Compound & Theory & Remark & Work of adhesion W$_{ad}$ for rigid separation [J/m^2] \\
\hline
crystalline PtZn on a HfSiO$_{4}$ substrate & ML-DFT (r2SCAN) & a learned potential made the glass & 0.8 \\
AlRu on an Al$_{2}$O$_{3}$ substrate & ML-DFT (r2SCAN) & a learned potential made the glass & 1.9 \\
Ag$_{3}$Sr on a ZrO$_{2}$ substrate & ML-DFT (r2SCAN) & a learned potential made the glass & 1.8 \\
IrMg on an Al$_{2}$O$_{3}$ substrate, with 2 interfacial O atoms per nm² & ML-DFT (r2SCAN) & a learned potential made the glass & 2.8 \\
AuPt on a HfO$_{2}$ substrate & ML-DFT (r2SCAN) & a learned potential made the glass & 1.0 \\
crystalline Au3WN4 on amorphous HfO2 & ML-DFT (r2SCAN) & a learned potential made the glass & 1.6 \\
crystalline MoScN2 on amorphous Al2O3 & ML-DFT (r2SCAN) & a learned potential made the glass & 1.5 \\
NiTa on a ZrO$_{2}$ substrate & ML-DFT (r2SCAN) & a learned potential made the glass & 3.2 \\
GaRu on a SiO$_{2}$ substrate & ML-DFT (r2SCAN) & a learned potential made the glass & 0.2 \\
largely disordered Sc$_{3}$Ir on a HfO$_{2}$ substrate, with 7 interfacial O atoms per nm² & ML-DFT (r2SCAN) & a learned potential made the glass & 3.8 \\
Sb$_{3}$Tl on a ZrO$_{2}$ substrate & ML-DFT (r2SCAN) & a learned potential made the glass & 0.3 \\
crystalline VTaC$_{2}$ on a HfSiO$_{4}$ substrate, with 7 interfacial O atoms per nm² & ML-DFT (r2SCAN) & a learned potential made the glass & 1.5 \\
MnPt on an Al$_{2}$O$_{3}$ substrate, with 2 interfacial O atoms per nm² & ML-DFT (r2SCAN) & a learned potential made the glass & 2.1 \\
Sn3Mo on amorphous HfO2 & ML-DFT (r2SCAN) & a learned potential made the glass & 0.5 \\
crystalline ZrC on amorphous ZrO2 & ML-DFT (r2SCAN) & a learned potential made the glass & 2.1 \\
Ti$_{3}$Cu on a SiO$_{2}$ substrate & ML-DFT (r2SCAN) & a learned potential made the glass & 2.7 \\